Surrogate-model predictions

rhombohedral yttrium oxyfluoride, Pt_i diffusion, q = +2 by ML-estimated r2SCAN meta-GGA → migration barrier 2.08 eV
bixbyite yttria, S–vacancy pair moving on the O sublattice, q = 0 by surrogate r2SCAN meta-GGA → migration barrier 2.89 eV
GaP [F-43m], Sn migration by the interstitial mechanism, zinc-blende, charge +4 by estimated r2SCAN meta-GGA → migration barrier 2.05 eV
rocksalt magnesia, Cd_i diffusion, q = 0 by ML-r2SCAN meta-GGA → migration barrier 0.83 eV
α-quartz germania, Co_i diffusion, q = 0 by ML-predicted r2SCAN meta-GGA → migration barrier 0.36 eV
3C-silicon carbide, Cd–vacancy pair moving on the Si sublattice, q = 0 by ML-r2SCAN meta-GGA → migration barrier 5.12 eV
ZnS [F-43m], Li migration by the vacancy mechanism, zinc-blende, on Zn's site, paired with a vacancy of Zn, charge -3 by estimated HSE06 hybrid DFT → migration barrier 1.12 eV
SnO [P4/nmm], C migration by the vacancy mechanism, tetragonal, on O's site, paired with a vacancy of O, charge 0 by ML-estimated r2SCAN meta-GGA → migration barrier 1.5 eV
zircon-type ZrSiO4, I–vacancy pair moving on the O sublattice, q = -1 by estimated HSE06 hybrid DFT → migration barrier 4.46 eV
Si [Fd-3m], F migration by the vacancy mechanism, diamond-cubic, on Si's site, paired with a vacancy of Si, charge 0 by ML-r2SCAN meta-GGA → migration barrier 2.21 eV
WSe2 [P63/mmc], In migration by the interstitial mechanism, bulk 2H, charge +1 by ML-HSE06 hybrid DFT → migration barrier 1.35 eV
zircon-type hafnium orthosilicate, B_i diffusion, q = +1 by ML-HSE06 hybrid DFT → migration barrier 1.29 eV
fcc rhodium metal, Re–vacancy pair moving on the Rh sublattice by estimated r2SCAN meta-GGA → migration barrier 1.99 eV
garnet Y3Al5O12, Br_i diffusion, q = +3 by estimated r2SCAN meta-GGA → migration barrier 1.45 eV
fluorite-type calcium fluoride, Ga_i diffusion, q = +3 by ML-r2SCAN meta-GGA → migration barrier 1.92 eV
fluorite-type nickel disilicide, Pt–vacancy pair moving on the Si sublattice by ML-estimated r2SCAN meta-GGA → migration barrier 1.89 eV